1. a-Ge0.19Sb0.5Te0.31: an ML model of a learned potential density 5.9 g/cm³